ML-r2SCAN+rVV10 predicts that the RbErO$_{2}$(0001) [R$\bar{3}$m]/Ti$_{2}$O$_{3}$(0001) [R$\bar{3}$c] interface (remark: this method failed a lab check) has a work of separation (WoS) of 0.4 J/m^2.

ML-r2SCAN+rVV10 gives the (103) surface of Sr2InFeBi3Pt3 [P4/mmm] a specific surface energy of 0.8 J/m^2.